Estimated by a model fitted to DFT

CuAu-I-type MnPt(110)/cubic TlBr(110) stack by surrogate r2SCAN+rVV10 (remark: this method failed a lab check: work of separation) → work per unit area to separate the interface into two free surfaces 0.95 J/m^2